{"compound": "N3 Sb1 Sr2", "space_group": "Cmce, orthorhombic", "system": "T = 300 K", "method": "ML-r2SCAN meta-GGA", "c-axis phonon thermal conductivity kph [W/m-K]": 2.4}
{"compound": "C2/m Nb2Se(001) on Pna21 BeSiN2(010)", "method": "ML-r2SCAN+rVV10 with HSE06 band edges", "remark": "this method failed a lab check", "hole Schottky barrier [eV]": 3.1}